Neural-network predictions for materials that may not exist (not calculations).

We ran ML-r2SCAN with HSE06 band edges on YRh5 on Si(111), with segregated Er (remark: this method failed a lab check; 4f levels left out) and found that its Ec − EF at the interface is 0.44 eV.
We ran ML-r2SCAN with HSE06 band edges on Fe3Si on F-terminated diamond(001) (remark: this method failed a lab check) and found that its Ec − EF at the interface is 1.43 eV.
We ran ML-r2SCAN with HSE06 band edges on an ErPt2/GaSb(100) Schottky junction (remark: this method failed a lab check; 4f levels left out) and found that its Ec − EF at the interface is 0.26 eV.
We ran ML-r2SCAN with HSE06 band edges on a Ta2B/GaN(000-1) Schottky junction (remark: this method failed a lab check) and found that its Ec − EF at the interface is 0.46 eV.
We ran ML-r2SCAN with HSE06 band edges on K on ZnTe(001) (remark: this method failed a lab check) and found that its Ec − EF at the interface is 0.54 eV.
When a Mg2Au/diamond(110) Schottky junction is calculated with ML-r2SCAN with HSE06 band edges (remark: this method failed a lab check), the Ec − EF at the interface is 4.14 eV.
When a Co2Si/Si(111) Schottky junction is calculated with ML-r2SCAN with HSE06 band edges (remark: this method failed a lab check), the Ec − EF at the interface is 0.55 eV.
When a TaPd3/Si(100) Schottky junction is calculated with ML-r2SCAN with HSE06 band edges (remark: this method failed a lab check), the Ec − EF at the interface is 0.57 eV.
We ran ML-r2SCAN with HSE06 band edges on ScPd2Ga on InGaP2(001) (remark: this method failed a lab check) and found that its Ec − EF at the interface is 0.67 eV.
When an YPd3/F-terminated diamond(111) Schottky junction is calculated with ML-r2SCAN with HSE06 band edges (remark: this method failed a lab check), the Ec − EF at the interface is 0.52 eV.
We ran ML-r2SCAN with HSE06 band edges on a Mo/3C-SiC(110) Schottky junction (remark: this method failed a lab check) and found that its Ec − EF at the interface is 0.45 eV.
When an YPb3/4H-SiC(0001) Schottky junction is calculated with ML-r2SCAN with HSE06 band edges (remark: this method failed a lab check), the Ec − EF at the interface is 1.38 eV.
We ran ML-r2SCAN with HSE06 band edges on a MoRh3/diamond(110) Schottky junction (remark: this method failed a lab check) and found that its Ec − EF at the interface is 4.29 eV.
We ran ML-r2SCAN with HSE06 band edges on a Ru/F-terminated diamond(111) Schottky junction (remark: this method failed a lab check) and found that its Ec − EF at the interface is 1.19 eV.
When TaC on c-BN(110) is calculated with ML-r2SCAN with HSE06 band edges (remark: this method failed a lab check), the Ec − EF at the interface is 2.98 eV.
When a Zr3Cu4Si2/GaN(000-1) Schottky junction is calculated with ML-r2SCAN with HSE06 band edges (remark: this method failed a lab check), the Ec − EF at the interface is 0.84 eV.